Output of a DFT surrogate for materials that may not exist (not first-principles results).

[ML-HSE06+SOC] interface of germanium with In0.1875Al0.375Ga0.4375As0.75Sb0.25, pseudomorphic on Si0.75Ge0.25(001) (remark: this method failed a lab check): conduction band offset (In0.1875Al0.375Ga0.4375As0.75Sb0.25 relative to Ge) = 0.0 eV